Estimated by a model fitted to DFT

| formula | space group | system | theory | remark | result |
|---|---|---|---|---|---|
| antiferrodistortive SrTiO3 | - | substitutional Mo on the Ti site next to one N atom in place of a host O atom | ML-estimated HSE06 | shallow levels aren't counted | transition level for +4/+1 relative to the VBM 1.43 eV |
| monoclinic HfO2 | - | Sn on the Hf sublattice and Be on the Hf sublattice on neighbouring sites | ML-estimated HSE06 | - | charge-conserving binding energy for Be_Hf(0) + Sn_Hf(0) → Be_Hf–Sn_Hf(0) 0.37 eV |
| corundum (Al2O3) | - | Zn_Al substitutional defect and N at an interstitial site on neighbouring sites | estimated HSE06 | - | complex binding energy for total charge -1 0.18 eV |
| α-GaN | - | Si at a site normally held by N as a nearest neighbour of Mn occupying one Ga site | estimated HSE06 | - | binding energy (positive if they attract) (Mn_Ga(+2) + Si_N(+2) → Mn_Ga–Si_N(+4)) 1.49 eV |
| β-Si3N4 | - | nearest-neighbour pair of one Sn atom in place of a host Si atom and Al at a site normally held by Si | ML-estimated HSE06 | shallow levels aren't counted | ε(-1/-3) referenced to the valence band edge 4.64 eV |
| wurtzite AlN | - | one B atom in place of a host Al atom as a nearest neighbour of one Mn atom in place of a host Al atom | ML-estimated HSE06 | - | complex binding energy for total charge -1 0.2 eV |
| SiO2 | - | interstitial Ga atom in charge state +3, α-quartz | ML-r2SCAN | - | rate-limiting migration barrier 0.19 eV |
| monoclinic Ga2O3 | - | Mg_Ga substitutional defect and Nb substituting for Ga on neighbouring sites | ML-estimated HSE06 | shallow levels aren't counted | ε(+1/0) referenced to the valence band edge 3.26 eV |
| zinc-blende ZnS | - | nearest-neighbour pair of the Re-on-Zn substitution and the Cl-on-S substitution | ML-estimated HSE06 | - | binding energy with the Fermi level at the conduction band's bottom 0.92 eV |
| molybdenite (MoS2) | P63/mmc | Be on Mo's site next to O on S's site | ML-estimated HSE06 | - | binding energy of the neutral pair 0.42 eV |
| zinc-blende InP | F-43m | Mg-on-In substitution directly beside P at an interstitial site | ML-predicted HSE06 | - | reaction energy gain for Mg_In(-1) + P_i(+3) → Mg_In–P_i(+2) 1.59 eV |
| bixbyite In2O3 | - | complex of Ga substituting for In and the O vacancy | ML-estimated HSE06 | - | fixed-charge binding energy for Ga_In(0) + v_O(+2) → Ga_In–v_O(+2) 0.49 eV |